Machine-learning estimates, not calculations

1. tetragonal MnO₂(110) with a cubic Cu(111) overlayer: surrogate r2SCAN+rVV10 (remark: this method failed a lab check: work of separation) ideal work of separation (W_sep) 1.8 J m-2
2. W(100) [Im3̄m] with a rhombohedral HgIn(011̄2) overlayer: surrogate r2SCAN+rVV10 ideal work of separation (W_sep) 2.94 J m-2